Rough figures, taken from calculations and perturbed at random.

The approximate HSE06 functional places the metastable (+2/+1) thermodynamic transition level below the conduction band edge for C on O's site next to Lu on Hf's site in monoclinic HfO2 (P21/c) at 2.2 eV.
We consider vacancy-mediated zirconium diffusion on the nickel sublattice in nickel monosilicide (Pnma, #62, orthorhombic), for which the approximate r2SCAN 3D migration energy E<sub>m</sub> (upper bound) is about 3.08 eV.
The approximate r2SCAN value of the (+3/+2) thermodynamic transition level above the valence band edge for the N<sub>O</sub>–Si<sub>Sc</sub> center in cubic scandium(III) oxide (Ia-3, #206) is about 1.4 eV.
[approximate r2SCAN] The energy to transfer the dopant from the GaN interior to the interface for the Al<sub>0.25</sub>Ga<sub>0.75</sub>N/GaN(0001) heterojunction with an interfacial Cu interstitial (2.85×10¹⁴ per cm²) is -0.08 eV.
Q: What is the approximate r²SCAN (VASP, relaxed) segregation energy ΔE<sub>seg</sub> vs. bulk for a-Ti<sub>0.33</sub>(Si,Ge)0.67/Si<sub>0.5</sub>Ge<sub>0.5</sub> (contact sample 2, dopant: P on Ge, plane 4, site 4, NN: 1 Ge, 3 Si)? A: about -0.52 eV.
Here the migration barrier in the (0 0 1) plane for interstitial magnesium diffusion in aluminium nitride (P6<sub>3</sub>mc, #186, wurtzite, +2 charge state) is given by approximate r2SCAN as about 2.2 eV.
The E(impurity at interface) − E(impurity in bulk Si) that approximate r2SCAN assigns to the GaP/Si(001) heterojunction with Ge replacing an interfacial Si atom (1.69×10¹⁴ per cm²) is about -0.05 eV.
